| Formula | Theory | Remark | Electron barrier height [eV] |
|---|---|---|---|
| a-Sc<sub>0.9</sub>Hf<sub>0.1</sub>O<sub>1.33</sub>N<sub>0.15</sub>/gallium nitride | ML-r2SCAN with hybrid band edges | a learned potential made the glass; this method failed a lab check | 1.5 |
| a-Ti<sub>0.8</sub>Si<sub>0.2</sub>O<sub>1.2</sub>/gallium nitride | ML-r2SCAN with hybrid band edges | a learned potential made the glass; this method failed a lab check | 1.0 |
| amorphous Al0.7Sn0.3O1.65 on 4H-SiC | ML-r2SCAN with hybrid band edges | a learned potential made the glass; this method failed a lab check | -0.7 |
| amorphous B0.8Si0.2O1.6 on InSb | ML-r2SCAN with hybrid band edges | a learned potential made the glass; this method failed a lab check | 5.1 |
| a-Be<sub>0.5</sub>Si<sub>0.5</sub>O<sub>1.29</sub>N<sub>0.14</sub>/Ge<sub>7</sub>Sn | ML-r2SCAN with hybrid band edges | a learned potential made the glass; this method failed a lab check | 4.4 |
| a-Al<sub>0.7</sub>Zr<sub>0.3</sub>O<sub>1.2</sub>N<sub>0.3</sub>/gallium nitride | ML-r2SCAN with hybrid band edges | a learned potential made the glass; this method failed a lab check | 1.7 |
| amorphous Ta0.8Sc0.2O2.3 on 4H-SiC | ML-r2SCAN with hybrid band edges | a learned potential made the glass; this method failed a lab check | 0.4 |
| amorphous Hf1O1.45N0.36 on GaN | ML-r2SCAN with hybrid band edges | a learned potential made the glass; this method failed a lab check | 1.3 |